Output of a DFT surrogate for possibly hypothetical materials (not simulated directly).

ML-r2SCAN predicts that La₂Fe₅Rh₄ (Fmmm, no. 69) has a free-carrier plasma frequency of 2.89 eV. ML-r2SCAN predicts that YMg₆Ni₆ (Pmma, no. 51) has a free-carrier plasma frequency of 3.43 eV. ML-r2SCAN gives La₂Ni₅Ir₅ (Pmmm, no. 47) a free-carrier plasma frequency of 3.85 eV. ML-r2SCAN predicts that NdIr₃As (Pm3̄m, no. 221) has a free-carrier plasma frequency of 4.20 eV. ML-r2SCAN gives ScCoCu₂Ga₄ (R3̄m, no. 166) a free-carrier plasma frequency of 3.97 eV. ML-r2SCAN predicts that ErFe₅Al₇ (Imm2, no. 44) has a free-carrier plasma frequency of 3.28 eV. ML-r2SCAN gives ThFeAl₄ (Pmma, no. 51) a free-carrier plasma frequency of 1.95 eV. ML-r2SCAN predicts that RhPd₁₅B₈ (Cm, no. 8) has a free-carrier plasma frequency of 3.43 eV.